Machine-learning estimates for possibly hypothetical materials

ML-DFT (r2SCAN) run on amorphous HfO2 with a crystalline NiPt overlayer, with 7 interfacial O atoms per nm² (remark: a learned potential made the glass) finished: unrelaxed work of separation = 1.99 J/m²
ML-r2SCAN+U+rVV10 run on Mg7CuAg8Ge8I6Cl42 (space group C2/c) finished: mean electron mass = 14.3 m_e
ML-DFT (r2SCAN) run on amorphous ZrO2 with a largely disordered TaCr overlayer, with 4.5 interfacial O atoms per nm² (remark: a learned potential made the glass) finished: unrelaxed work of separation = 3.43 J/m²
ML-hybrid DFT (HSE06) run on NiV2O6 (space group P63/mmc) finished: electronic permittivity = 4.83
ML-DFT (r2SCAN) run on Nb7Al8SbO32 (space group C2/m), neutral Al-site vacancy, Al-rich conditions finished: defect formation energy = 12.68 eV
ML-r2SCAN+rVV10 run on amorphous SiO2–B2O3–K2O (70.1 mol% SiO2, 15.6 mol% B2O3, 14.3 mol% K2O) (remark: a learned potential made the glass) finished: Young's modulus = 35.6 GPa
ML-r2SCAN+rVV10 with HSE06 band edges run on Ta2N(10-10) contact to t-HfO2(100) (remark: this method failed a lab check) finished: electron barrier = 1.97 eV
ML-DFT (r2SCAN) run on MgIn3 (space group Pm-3m), interchange of one In atom and one Mg atom, charge: 0 finished: energy to exchange two nearby atoms = 0.21 eV
ML-DFT (r2SCAN) run on KSrZrNb4O9 (space group P4mm) finished: predicted band gap = 0.00 eV
an ML model of the study of adsorption in HSE06+D4 (starting from r2SCAN's structures) run on NbSbSe (space group I-42m), (001) surface finished: adsorption energy of H by HSE06+D4 = -0.09 eV
ML-hybrid DFT (HSE06) run on RaCaMgP2 (space group Cmc21) finished: predicted band gap = 1.55 eV
ML-DFT (r2SCAN) run on Ru(Zn) alloy at 600 K finished: free energy of segregation to grain boundaries = -0.47 eV
ML-r2SCAN+rVV10 with HSE06 band edges run on V6Si5(010) contact to CuAlS2(101), coincidence cell 2 (remark: this method failed a lab check) finished: electron barrier = 1.61 eV
ML-r2SCAN+rVV10 run on ZnBe2Se3 (space group P42/mmc) finished: mean electron mass = 0.38 m_e
ML-r2SCAN+rVV10 with HSE06 band edges run on Fm-3m YSb(100) on Pm-3m RbCaF3(100) (remark: this method failed a lab check) finished: electron barrier = 1.82 eV
ML-DFT (r2SCAN) run on Ca30CdZnO32 (space group P4/mmm) (remark: without LO-TO splitting) finished: top optical phonon = 518 cm-1
ML-r2SCAN+U run on Cr2TaV3(PO4)6 (space group P1) finished: shear modulus = 53 GPa
ML-r2SCAN+U run on ordered Zr0.5Hf0.5O2 (space group Cmcm), (100) face, from the bulk band edges finished: ionization energy = 7.23 eV
ML-DFT (r2SCAN) run on LaYRu2Sb4 (space group Pm) finished: energy of formation = -0.74 eV/atom
ML-DFT (r2SCAN) run on amorphous SiO2/HfO2 interface modified by an oxide layer of 75 at.% Nb and 25 at.% Mn on a cation basis (remark: a learned potential made the glass; this method failed a lab check; the HfO2 is largely crystalline) finished: threshold shift = -0.300 V
ML-DD-r2SCANH with spin-orbit coupling run on Y4Ti3O12 (space group R-3) finished: predicted band gap = 5.22 eV
ML-r2SCAN with HSE06 band edges run on LaS contact on Si(111), with segregated Ge (remark: this method failed a lab check) finished: electron barrier = 0.55 eV
ML-DFT (r2SCAN) run on SrCaHf2N4 (space group P1) finished: mean lattice thermal conductivity with one isotope of each element at 300 K by the Boltzmann equation in r2SCAN = 5.2 W/(m K)
ML-r2SCAN+rVV10 run on amorphous HfO2–P2O5–Al2O3 (78 mol% HfO2, 13.4 mol% P2O5, 8.5 mol% Al2O3) (remark: a learned potential made the glass) finished: Young's modulus = 114 GPa
ML-DFT (r2SCAN) run on Mn2CoGe (space group Imm2), interchange of one Co atom and one Mn atom, charge: 0 finished: energy to exchange two nearby atoms = 0.12 eV
ML-r2SCAN with hybrid band edges, after melting in r2SCAN run on amorphous Zr0.6Ga0.4O1.8–Si3Ge interface (remark: this method failed a lab check) finished: electron barrier = 1.19 eV
ML-hybrid DFT (HSE06) run on Zr10GaN11 (space group P-62m) finished: predicted band gap = 0.00 eV
an ML model of a dielectric-dependent hybrid+SOC run on β-Al0.5In0.25Ga1.25O3/β-Al0.75In0.25GaO3 (substrate: β-In0.25Ga1.75O3(−201)) (remark: this method failed a lab check) finished: hole barrier from the first layer into the second = 0.10 eV
ML-hybrid DFT (HSE06) run on amorphous Si0.93Ti0.07O1.71N0.19 (remark: a learned potential made the glass) finished: predicted gap with tail states = 3.89 eV
ML-r2SCANh run on MgSn(TbO3)2 (space group R-3) finished: electronic permittivity = 3.80
ML-DFT (r2SCAN) run on LaGa3O6 (space group C2/m) finished: predicted band gap = 3.70 eV
ML-DFT (r2SCAN) run on KY2BiAl2Ti2O12 (space group Cm) finished: shear modulus = 94 GPa